According to ML-r²SCAN+rVV10, amorphous Si60Zn40 oxynitride with 41% N (remark: a learned potential made the glass) has an energy of formation from the elements of -1.77 eV/atom.
At the ML-r²SCAN+rVV10 level, a-Ge5Sb12Se9S74 (remark: a learned potential made the glass) shows an energy of formation from the elements of -0.01 eV/atom.
At the ML-r²SCAN+rVV10 level, amorphous Bi52Mo48 oxide (remark: a learned potential made the glass) shows an energy of formation from the elements of -1.93 eV/atom.
According to ML-r²SCAN+rVV10, a-(TeO2)0.883(Ta2O5)0.101(Nb2O5)0.017 (remark: a learned potential made the glass) has an energy of formation from the elements of -1.53 eV/atom.